Formula	Symmetry	Functional	Free-carrier plasma frequency [eV]
Rh9FePt2	P4/mmm	ML-r2SCAN	5.4
Sr4PSn3	Pmm2	ML-r2SCAN	2.1
Sc8Ge3AsS4	Pmc21	ML-r2SCAN	3.0
Pt4Pd3Ni2Y3	P4/mmm	ML-r2SCAN	3.6
InPd2La2	P4/mbm	ML-r2SCAN	3.5
PdAu5Zn2	Pbam	ML-r2SCAN	6.2
Pd4FeTi	Cmmm	ML-r2SCAN	4.2
ordered Sr0.5Ca0.5Ni2	Immm	ML-r2SCAN	3.1
Sc2K3S7	Cmmm	ML-r2SCAN+rVV10	2.5
Rh2AgGa9In18Al6	Amm2	ML-r2SCAN	4.5
Pt4SnInCa16	R-3m	ML-r2SCAN	2.0
Ni3NbTi3As3	Pmc21	ML-r2SCAN	1.5